Neural-network predictions for real and hypothetical materials (not calculations):

At the ML-HSE06 level, Ga-site Mg in Ga₂SbP in I4̄2d, tetragonal (remark: further charges may be stable) shows a transition level above valence band (0/-1) of 0.02 eV.
According to ML-r²SCAN with HSE06 band edges, As-site Ge in Ti₂Ir₂BiAs in Pm, monoclinic (remark: further charges may be stable) has a transition level above valence band (0/-1) of 0.00 eV.
At the ML-HSE06 level, Nd-site Mg in NdAlO₃ (neodymium aluminum oxide) in Cmcm, orthorhombic (remark: further charges may be stable; 4f levels left out) shows a transition level above valence band (0/-1) of 0.91 eV.
According to ML-HSE06, P-site C in BaP₈ in P1̄, triclinic (remark: further charges may be stable) has a transition level above valence band (0/-1) of 0.51 eV.
At the ML-r²SCAN with HSE06 band edges level, Cr on Sn's site in La2Sn2O7 in Fd-3m (remark: further charges may be stable) shows a transition level above valence band (0/-1) of 2.37 eV.
At the ML-r²SCAN+rVV10 with HSE06 band edges level, Pb-site Tl in PdPb₂O₃ in P1, triclinic (remark: further charges may be stable) shows a transition level above valence band (0/-1) of 0.22 eV.
According to ML-r²SCAN+rVV10 with HSE06 band edges, N on Se's site in K2Li2PuSe4 in C2/m (remark: further charges may be stable) has a transition level above valence band (0/-1) of 0.79 eV.
At the ML-r²SCAN with HSE06 band edges level, a Nb-on-K antisite defect in K₃Nb(O₂)₄ (potassium tetraperoxoniobate(V)) in I4̄2m, tetragonal (remark: further charges may be stable) shows a transition level above valence band (0/-1) of 3.82 eV.
At the ML-HSE06 level, an O-on-Mg antisite defect in Mg₅OS₄ in I4̄m2, tetragonal (remark: further charges may be stable) shows a transition level above valence band (0/-1) of 2.34 eV.
At the ML-r²SCAN with HSE06 band edges level, a B self-interstitial in Na₂CaMnB₄Se₁₀ in Pmn2₁, orthorhombic (remark: further charges may be stable) shows a transition level above valence band (0/-1) of 1.19 eV.
At the ML-HSE06 level, Zn-site Li in ZnSnP₂ (zinc tin diphosphide) in I4̄2d, tetragonal (remark: further charges may be stable) shows a transition level above valence band (0/-1) of 0.02 eV.
At the ML-HSE06 level, V on In's site in Cu2InAlTe4 in I-4 (remark: further charges may be stable) shows a transition level above valence band (0/-1) of 0.75 eV.
According to ML-HSE06, Y-site Ba in YCl₃ (yttrium trichloride) in Pm3̄m, cubic (remark: further charges may be stable) has a transition level above valence band (0/-1) of 0.96 eV.
According to ML-HSE06, a Ca-on-Y antisite defect in Ca₂Y₂O₅ in C2/m, monoclinic (remark: further charges may be stable) has a transition level above valence band (0/-1) of 0.70 eV.
According to ML-r²SCAN with HSE06 band edges, Mg-site Li in MgZn₃S₄ in P4̄3m, cubic (remark: further charges may be stable) has a transition level above valence band (0/-1) of 0.57 eV.
According to ML-HSE06, a Sb self-interstitial in InAlSb₂ in P4̄m2, tetragonal (remark: further charges may be stable) has a transition level above valence band (0/-1) of 0.77 eV.
According to ML-DD-RSH-CAM, Al-site Y in grossular (Ca₃Al₂Si₃O₁₂) (remark: further charges may be stable) has a transition level above valence band (0/-1) of 8.33 eV.
At the ML-r²SCAN with HSE06 band edges level, a vacant Ag site in Cs₃Ag(PO₄)₂ in C2/m, monoclinic (remark: further charges may be stable) shows a transition level above valence band (0/-1) of 1.41 eV.
According to ML-r²SCAN with HSE06 band edges, an Al-on-Ge antisite defect in RbAlGeO₄ in Pna2₁, orthorhombic (remark: further charges may be stable) has a transition level above valence band (0/-1) of 2.28 eV.
According to ML-HSE06, Bi-site Sr in Bi₂OS₂ in P4/nmm, tetragonal (remark: further charges may be stable) has a transition level above valence band (0/-1) of 0.00 eV.
At the ML-HSE06 level, a vacant Cu site in CuGa₃P₂Se₂ in P4̄m2, tetragonal (remark: further charges may be stable) shows a transition level above valence band (0/-1) of 0.07 eV.
At the ML-r²SCAN with HSE06 band edges level, Mg-site Cr in LiMgAlP₂ in P2₁/c, monoclinic (remark: further charges may be stable) shows a transition level above valence band (0/-1) of 1.66 eV.
According to ML-r²SCAN with HSE06 band edges, Y-site Pa in YBiO₃ in Pnma, orthorhombic (remark: further charges may be stable) has a transition level above valence band (0/-1) of 3.19 eV.
At the ML-HSE06 level, Sn on Fe's site in RbFeSeS in I4/mmm (remark: further charges may be stable) shows a transition level above valence band (0/-1) of 1.60 eV.